{"compound": "La0.5Y0.5Al0.25Sc0.75O3/BiScO3 interface, strained to SrSnO3 (001)", "method": "an ML model of a dielectric-dependent hybrid with spin–orbit coupling", "remark": "this method failed a lab check", "electron barrier from the first layer into the second [eV]": -1.9}